ML estimates

ML-r2SCAN predicts that YNi3Au2 in P6/mmm has a plasma frequency of 3.97 eV.